| Compound | Symmetry | Functional | Hole mass [m_e] |
|---|---|---|---|
| Rb3LiSO | P1 | ML-r2SCAN | 7.7 |
| Sr3Ca3SiO8 | Pbcn | ML-r2SCAN | 3.6 |
| ZnMnCr2O6 | P-31c | ML-r²SCAN+U | 5.2 |
| YTeI | Pmmn | ML-r²SCAN+rVV10 | 0.51 |
| Na6ZrO5 | I4/m | ML-r²SCAN+U | 8.1 |
| Ge2Mo3RuS4O9 | P2_1 | ML-r²SCAN+U | 3.9 |
| Ba2Gd2O5 | P4mm | ML-r²SCAN+rVV10 | 1.78 |
| C3HClSe3 | P21/c | ML-r²SCAN+rVV10 | 2.57 |
| LiRaScTe3 | Cmcm | ML-r²SCAN+rVV10 | 0.45 |
| KBa2LaF8 | P4/mmm | ML-r2SCAN | 7.5 |
| Zn2InRhS5 | P-3m1 | ML-r²SCAN+rVV10 | 1.41 |
| germanium selenide | I4/m | ML-r²SCAN+rVV10 | 0.63 |
| AgCa4V3O12 | I-42d | ML-r2SCAN | 14.7 |
| NaCrW2O8 | C2/c | ML-r²SCAN+U | 9.5 |
| Ra3TeSe2 | P-3m1 | ML-r²SCAN+rVV10 | 1.03 |
| BaNiSeO6 | P312 | ML-r²SCAN+U | 5.6 |